## Ho₂CuGe₃ (P3m1), Ho–Cu exchange defect, charge: 0
ML-DFT-r2SCAN results
defect formation energy E<sub>form</sub> of a closely spaced antisite pair: 3.57 eV

## hexagonal Ba<sub>5</sub>Ir<sub>3</sub>O<sub>12</sub> (barium iridium oxide) (#189), Ir_Ba–Ba_Ir double antisite, charge: 0
ML-DFT-r2SCAN results
defect formation energy E<sub>form</sub> of a closely spaced antisite pair: 4.30 eV

## orthorhombic Mn-Cr-Cu-Pt compound Mn<sub>29</sub>Cr<sub>3</sub>Cu<sub>7</sub>Pt<sub>21</sub> (#63), Cu_Pt–Pt_Cu double antisite, charge: 0
ML-DFT-r2SCAN results
defect formation energy E<sub>form</sub> of a closely spaced antisite pair: -0.05 eV

## hexagonal YAu<sub>3</sub>B<sub>2</sub> (yttrium gold boride) (#191), Au_Y–Y_Au double antisite, charge: 0
ML-DFT-r2SCAN results
defect formation energy E<sub>form</sub> of a closely spaced antisite pair: 2.37 eV